Predictions of a model fitted to DFT (not simulated directly).

| Formula | Space group | Method | Result |
|---|---|---|---|
| Mg$_3$HgTe$_4$(100) slab | P$\bar{4}$3m | an ML model of the study of adsorption in HSE06 (starting from r²SCAN's structures) | energy of oxygen adsorption with the Heyd–Scuseria–Ernzerhof (HSE06) functional 1.0 eV |
| Zr$_2$Cu$_4$GaAl(0001) slab | P$\bar{3}$m1 | ML-RPBE | RPBE-calculated hydrogen adsorption energy ΔE_H* -0.6 eV |
| Zr$_2$V$_3$C$_4$(0001) slab | P6$_3$/mmc | ML-RPBE | RPBE-calculated nitrogen adsorption energy ΔE_N* -1.8 eV |
| Zr$_6$HgTe$_2$(10$\bar{1}$0) slab | P$\bar{6}$2m | ML-RPBE | RPBE adsorption energy of CO -2.6 eV |
| La$_2$Al$_8$Co$_6$GeW(11$\bar{2}$0) slab | P3m1 | ML-RPBE | RPBE-calculated chlorine adsorption energy ΔE_Cl* -1.8 eV |
| Pd$_3$Sn(100) slab | Pm$\bar{3}$m | ML-RPBE | RPBE-calculated hydrogen adsorption energy ΔE_H* -0.3 eV |
| NbNi$_3$Ga$_2$(113) slab | P4/mmm | ML-RPBE | RPBE adsorption energy of CO -1.8 eV |
| Pr$_3$Ni$_3$Nb$_4$(110) slab | I$\bar{4}$3d | an ML model of the study of adsorption in HSE06 (starting from r²SCAN's structures) | E$_{ads}$ of OH (HSE06) -2.2 eV |